# Properties predicted by machine learning for real and hypothetical materials

| Crystal | Theory | Remark | Work of separation [J/m2] |
|---|---|---|---|
| film of Au(001) on NbB(111) (CrB structure) | ML-r2SCAN+rVV10 | this method failed a lab check | 3.09 |
| film of Pd(001) on W2C(101) (ζ-Fe2N structure) | ML-r2SCAN+rVV10 | this method failed a lab check | 4.28 |
| film of CoAl(110) on AlF3(11−20) (rhombohedral trifluoride structure) | ML-r2SCAN+rVV10 | this method failed a lab check | 0.31 |
| film of La(001) on GeO2(101) (rutile structure) | ML-r2SCAN+rVV10 | this method failed a lab check | 4.01 |
| film of CoAl(110) on SiO2(111) (α-cristobalite structure) | ML-r2SCAN+rVV10 | this method failed a lab check | 0.75 |
| film of Pd(001) on BeO(11−20) (wurtzite structure) | ML-r2SCAN+rVV10 | this method failed a lab check | 0.91 |
| Ta(110) on N-ended MoN(11−20) (δ-MoN structure) | ML-r2SCAN+rVV10 | this method failed a lab check | 4.47 |
| Hf(0001) on NaCl(001) (rock salt structure) | ML-r2SCAN+rVV10 | this method failed a lab check | 0.45 |
| film of Ni(111) on Si-terminated Ti3SiC2(0001) (312 MAX structure) | ML-r2SCAN+rVV10 | this method failed a lab check | 4.45 |
| Ti(0001) on NbC(001) (rock salt structure) | ML-r2SCAN+rVV10 | this method failed a lab check | 4.00 |
| film of Ru(0001) on YVO4(100) (zircon structure) | ML-r2SCAN+rVV10 | this method failed a lab check | 1.08 |
| CuZn(110) on Nb2C(01−12) (anti-CdI2 structure) | ML-r2SCAN+rVV10 | this method failed a lab check | 3.11 |
| film of Ce(111) on SiO2(101) (α-cristobalite structure) | ML-r2SCAN+rVV10 | this method failed a lab check | 0.48 |
| film of Ca(111) on ThO2(110) (fluorite structure) | ML-r2SCAN+rVV10 | this method failed a lab check | 1.19 |
| V(110) on TaSi2(10−11) (C40 structure) | ML-r2SCAN+rVV10 | this method failed a lab check | 4.49 |
| Cu3Au(111) on SiO2(0001) (quartz structure) | ML-r2SCAN+rVV10 | this method failed a lab check | 0.32 |
| film of Al(111) on NiSi(011) (MnP structure) | ML-r2SCAN+rVV10 | this method failed a lab check | 2.27 |
| film of Ni(111) on MgB-terminated MgB2(10−14) (aluminium diboride structure) | ML-r2SCAN+rVV10 | this method failed a lab check | 3.25 |
| film of Pt(001) on Ti2N(101) (anti-rutile structure) | ML-r2SCAN+rVV10 | this method failed a lab check | 4.74 |
| film of Li(110) on LiGaO2(010) (β-NaFeO2 structure) | ML-r2SCAN+rVV10 | this method failed a lab check | 1.77 |
| film of Tl(0001) on BaO(001) (rock salt structure) | ML-r2SCAN+rVV10 | this method failed a lab check | 0.53 |
| film of Au(111) on TiSi2(111) (C49 structure) | ML-r2SCAN+rVV10 | this method failed a lab check | 2.15 |
| film of Cu(111) on LiF(001) (rock salt structure) | ML-r2SCAN+rVV10 | this method failed a lab check | 0.37 |
| Ce(001) on C-ended WC(0001) (tungsten carbide structure) | ML-r2SCAN+rVV10 | this method failed a lab check | 5.73 |